Surrogate-model predictions

Task: estimate the estimated r2SCAN result for the +2 state of vacancy-assisted Se on O sites (with V_O) in HfO2 (polar orthorhombic).
Answer: migration barrier 1.93 eV